These calculated values have been blurred a little, so none is exact.

For the unrelaxed work of separation W_sep of the ZrS2 monolayer/Ag(111) interface, approximate r2SCAN+rVV10 yields 0.7 J m-2.
Modelling largely disordered La3Ru in contact with ZrO2, with 2 O/nm² at the interface (remark: a learned potential made the glass) with approximate r²SCAN, one finds that the unrelaxed work of separation is about 4.5 J m-2.
For the SnSe monolayer/Y(0001) interface (remark: the sheet didn't stay whole), we find the approximate r2SCAN+rVV10 unrelaxed work of separation W_sep to be 3.16 J m-2.
Checked the approximate r2SCAN+rVV10 unrelaxed work of separation W_sep for the ZrSe2 monolayer/Co(0001) interface and got 0.85 J m-2.
According to approximate r2SCAN+rVV10, the unrelaxed work of separation W_sep for the phosphorene monolayer/In(001) interface equals 0.75 J m-2.
The approximate r2SCAN+rVV10 prediction for the unrelaxed work of separation W_sep of monolayer MoSi2N4 on CoSi2(111) is about 0.66 J m-2.
In the approximate r²SCAN description of La3Os in contact with ZrO2 (remark: a learned potential made the glass), the unrelaxed work of separation is 3.36 J m-2.
With approximate r²SCAN, the unrelaxed work of separation for Zr3W in contact with SiO2 (remark: a learned potential made the glass) is about 3.01 J m-2.
For Nb3Pt on amorphous HfSiO4 (remark: a learned potential made the glass), we find the approximate r²SCAN unrelaxed work of separation to be 2.3 J m-2.
